Predictions of a model fitted to DFT for possibly hypothetical materials (not simulated directly).

Task: estimate the ML-r²SCAN result for Mg3FeInN4 (P1).
Answer: energy of formation -0.55 eV per atom

Q: What does ML-r2SCAN+U+rVV10 give for CaC2Cl8 (C2/c)?
A: The energy of formation is -0.95 eV per atom.